Machine-learning estimates, not calculations

[ML-estimated r2SCAN meta-GGA] Al2O3 (R-3c), As migration by the vacancy mechanism, corundum, on O's site, paired with a vacancy of O, charge -1: migration barrier = 4.73 eV
[surrogate HSE06 hybrid DFT] zinc(II) selenide, defect pair of a Cl-on-Se substitution and a Br-on-Se substitution (Cl_Se–Br_Se): pairing energy (neutral defects, positive means attraction) = -0.26 eV
[ML-predicted HSE06 hybrid DFT] wurtzite ZnO (P63mc), interstitial Cu next to interstitial Fe: pairing energy ((Cu_i–Fe_i)[+] formed from Cu_i[+] + Fe_i[0], positive means attraction) = 0.27 eV
[estimated HSE06 hybrid DFT] diamond-cubic Ge (Fd-3m), P on Ge's site next to Te on Ge's site (remark: shallow levels aren't counted): trap level Et − Ev (+/2+) = 0.15 eV
[ML-predicted HSE06 hybrid DFT] tetragonal strontium titanium oxide, defect pair of an O-on-Ti antisite defect and a Cd-on-Ti substitution (O_Ti–Cd_Ti): pairing energy ((Cd_Ti–O_Ti)[2-] formed from Cd_Ti[2-] + O_Ti[0], positive means attraction) = 0.2 eV
[estimated r2SCAN meta-GGA] monoclinic zirconium oxide, N_i diffusion, 1- charge state: migration barrier = 2.02 eV
[ML-HSE06 hybrid DFT] alpha-quartz silicon dioxide, defect pair of a Sc-on-Si substitution and a C-on-O substitution (Sc_Si–C_O) (remark: shallow levels aren't counted): trap level Et − Ev (3-/2-) = 6.14 eV
[ML-predicted r2SCAN meta-GGA] zircon-type hafnium orthosilicate, Re_i diffusion, 2+ charge state: migration barrier = 1.39 eV
[estimated HSE06 hybrid DFT] zircon-type ZrSiO4, defect pair of a Zn-on-Si substitution and a La-on-Zr substitution (Zn_Si–La_Zr) (remark: shallow levels aren't counted): trap level Et − Ev (3-/2-) = 2.13 eV
[surrogate r2SCAN meta-GGA] magnesia, diffusion of the La_Mg-V_Mg complex, 1- charge state: migration barrier = 3.01 eV
[ML-estimated HSE06 hybrid DFT] rutile stannic oxide, defect pair of a Nb-on-Sn substitution and a La-on-Sn substitution (Nb_Sn–La_Sn): pairing energy (neutral defects, positive means attraction) = 2.92 eV
[surrogate HSE06 hybrid DFT] rutile (titania), defect pair of the C interstitial and a Ga-on-Ti substitution (C_i–Ga_Ti) (remark: shallow levels aren't counted): trap level Et − Ev (3+/4+) = 0.07 eV
[estimated r2SCAN meta-GGA] garnet Y3Al5O12, Pd_i diffusion, 3+ charge state: migration barrier = 1.03 eV
[ML-predicted HSE06 hybrid DFT] 2H-WSe2 (P63/mmc), Lu on W's site next to Sc on W's site: pairing energy ((Lu_W–Sc_W)[+] formed from Lu_W[+] + Sc_W[0], positive means attraction) = 1.08 eV
[surrogate HSE06 hybrid DFT] gallium(III) nitride, defect pair of a S-on-N substitution and a Re-on-Ga substitution (S_N–Re_Ga): pairing energy (neutral defects, positive means attraction) = 1.19 eV
[ML-predicted HSE06 hybrid DFT] beta-trisilicon tetranitride, defect pair of a Sr-on-Si substitution and a Ge-on-Si substitution (Sr_Si–Ge_Si): pairing energy (neutral defects, positive means attraction) = 0.26 eV
[ML-r2SCAN meta-GGA] 4H-carborundum, diffusion of the As_C-V_C complex, 1+ charge state: migration barrier = 5.41 eV
[surrogate HSE06 hybrid DFT] 2H-MoS2 (P63/mmc), Sn on Mo's site next to Zr on Mo's site (remark: shallow levels aren't counted): trap level Et − Ev (3-/2-) = 0.97 eV
[ML-HSE06 hybrid DFT] cubic diamond (carbon), defect pair of P on a lattice site and Cl on a lattice site (P_C–Cl_C) (remark: shallow levels aren't counted): trap level Et − Ev (0/+) = 2.96 eV
[ML-HSE06 hybrid DFT] zinc-blende ZnS, defect pair of a Na-on-Zn substitution and a C-on-S substitution (Na_Zn–C_S) (remark: shallow levels aren't counted): trap level Et − Ev (2-/-) = 1.78 eV
[estimated HSE06 hybrid DFT] aluminium nitride, defect pair of the Fe interstitial and a Hf-on-Al substitution (Fe_i–Hf_Al) (remark: shallow levels aren't counted): trap level Et − Ev (0/+) = 4.62 eV
[estimated HSE06 hybrid DFT] gallium(III) antimonide, defect pair of the N interstitial and a Si-on-Sb substitution (N_i–Si_Sb): pairing energy ((Si_Sb–N_i)[0] formed from Si_Sb[-] + N_i[+], positive means attraction) = 0.89 eV
[ML-estimated HSE06 hybrid DFT] rhombohedral lanthanum aluminum oxide, defect pair of a Ta-on-La substitution and a Sr-on-La substitution (Ta_La–Sr_La) (remark: shallow levels aren't counted): trap level Et − Ev (0/+) = 4.1 eV
[ML-estimated HSE06 hybrid DFT] InGaZnO4 (P2/m), Sr on In's site next to W on Zn's site, an ordered alloy: pairing energy ((Sr_In–W_Zn)[2+] formed from Sr_In[-] + W_Zn[3+], positive means attraction) = 0.91 eV